Learned estimates of DFT results for materials that may not exist (not simulated directly):

We ran ML-r2SCAN meta-GGA on BaC18H [P-6] and found that its ωp is 4.08 eV.
We ran ML-r2SCAN meta-GGA on ScTi4N5 [C2/m] and found that its plasma energy ħω_p (r2SCAN) is 5.61 eV.
When CrFeMg [I4mm] is calculated with ML-r2SCAN meta-GGA, the ωp is 3.11 eV.
When LiY3Se4 [I4/mmm] is calculated with ML-r2SCAN meta-GGA, the ωp is 4.32 eV.
We ran ML-r2SCAN meta-GGA on Ti3Ni4Ge4 [Cmcm] and found that its ωp is 1.95 eV.
We ran ML-r2SCAN meta-GGA on HfFe4Zn8 [I4/mmm] and found that its ωp is 3.73 eV.
When NbVCo3 [P-1] is calculated with ML-r2SCAN meta-GGA, the plasma energy ħω_p (r2SCAN) is 2.16 eV.
We ran ML-r2SCAN meta-GGA on TaIn3Ni4Pd8 [Fm-3m] and found that its ωp is 3.09 eV.
We ran ML-r2SCAN meta-GGA on VRuRh3Ir [R3m] and found that its ωp is 5.64 eV.
We ran ML-r2SCAN meta-GGA on Ca2RhPt3Ga4 [P-4m2] and found that its ωp is 4.34 eV.
When La2Ce3Ru2Au2O9 [Cm] is calculated with ML-r2SCAN meta-GGA, the ωp is 1.38 eV.
We ran ML-r2SCAN meta-GGA on GdSi2Ni3Pd3Pt3Rh6 [I-4m2] and found that its ωp is 3.38 eV.